These calculated values have been blurred a little, so none is exact

formula & system & functional & remark & result \\
\hline
baddeleyite-type HfO2 & indium substituting for hafnium next to an indium atom occupying a hafnium site & approximate HSE06 & - & binding energy with pair and constituents neutral 1.52 eV \\
α-Al2O3 & substitutional Si on the Al sublattice & approximate HSE06 & some electrons of Si_Al(-2) may be the host's own & -1/-2 level, VBM-referenced 7.18 eV \\
wurtzite GaN & In_Ga-Mg_Ga pair & approximate HSE06 & a level of In_Ga–Mg_Ga(0) may be missing & binding energy with pair and constituents neutral 0.92 eV \\
4H-SiC & Ga substituting for Si paired with an extra, interstitial O atom & approximate HSE06 & - & distance of the -1/-3 level below the conduction band 0.83 eV \\